Estimated by a model fitted to DFT

Calculations on the 1NN complex of one Cd atom in place of a host Al atom with substitutional Si on the Al site in α-Al2O3 [R-3c] with surrogate HSE06 yield a binding energy (attraction positive) for Cd_Al(-1) + Si_Al(-1) → Cd_Al–Si_Al(-2) of 0.07 eV.
Calculations on the Fe_Al-Zn_Al pair in wurtzite AlN with ML-estimated HSE06 yield a binding energy with the Fermi level at the conduction band's bottom of -0.49 eV.
Calculations on Sr occupying one Hf site as a nearest neighbour of Na occupying one Hf site in monoclinic HfO2 [P21/c] with ML-predicted HSE06 yield a defect-pair binding energy for Na_Hf(-1) + Sr_Hf(-2) → Na_Hf–Sr_Hf(-3) of 0.73 eV.
With ML-HSE06, we obtain for a nearest-neighbor pair of a vacancy on the tin site and a silicon atom occupying an oxygen site in rutile SnO2 [P42/mnm] a binding energy of the complex formed via Si_O(+4) + v_Sn(-1) → Si_O–v_Sn(+3) of 8.23 eV.
With ML-estimated HSE06, we obtain for the N-on-Ga substitution as a nearest neighbour of an interstitial Ni atom in wurtzite GaN a binding energy (attraction positive) for N_Ga(0) + Ni_i(+1) → N_Ga–Ni_i(+1) of 1.82 eV.
Calculations on the In_Zr-Sr_Zr pair in monoclinic ZrO2 with ML-estimated HSE06 yield a binding energy with pair and constituents neutral of 0.85 eV.
Calculations on the Se_Si-Cu_i pair in silicon with ML-HSE06 yield a binding energy, neutral complex from neutral partners of 0.78 eV.
With ML-HSE06, we obtain for a H atom at an interstitial site beside a Ba atom occupying a Si site in β-Si3N4 [P63/m] a neutral binding energy of 4.23 eV.
Calculations on an extra Cu atom between lattice sites immediately neighbouring substitutional Zr on the Sc site in cubic Sc2O3 [Ia-3] with ML-predicted HSE06 yield a binding energy (positive if they attract) (Zr_Sc(-1) + Cu_i(-1) → Zr_Sc–Cu_i(-2)) of 0.39 eV.
With estimated HSE06, we obtain for a complex of a single Al atom replacing Ga and the K_i defect at nearest-neighbour separation in zinc-blende GaSb a complex binding energy for total charge +1 of 0.03 eV.
With estimated HSE06, we obtain for B on Si's site next to Ge on Si's site in 3C-SiC a binding energy in the neutral charge state of 0 eV.
With estimated HSE06, we obtain for the K_W-Mn_i complex in 2H-WSe2 a binding energy for K_W(-3) + Mn_i(+1) → K_W–Mn_i(-2) of 2.62 eV.
Calculations on a nearest-neighbor pair of zinc on the indium site and a S_O substitution in bixbyite In2O3 [Ia-3] with ML-HSE06 yield a binding energy (positive if they attract) (between neutral defects) of 1.49 eV.
With estimated HSE06, we obtain for a complex of one Cd atom in place of a host Zr atom and Al substituting for Zr at nearest-neighbour separation in HfZrO4 [Pc] (an ordered alloy) a binding energy of the complex formed via Al_Zr(0) + Cd_Zr(0) → Al_Zr–Cd_Zr(0) of 1.11 eV.
With surrogate HSE06, we obtain for Hf substituting for Ge immediately neighbouring the Te-on-Ge substitution in Ge-I a complex binding energy with E_F at the valence band's top of 0.28 eV.
Calculations on substitutional Y on the Ca site as a nearest neighbour of the H_i defect in fluorite CaF2 with surrogate HSE06 yield a complex binding energy, Y_Ca(+1) + H_i(-1) → Y_Ca–H_i(0) of 1.03 eV.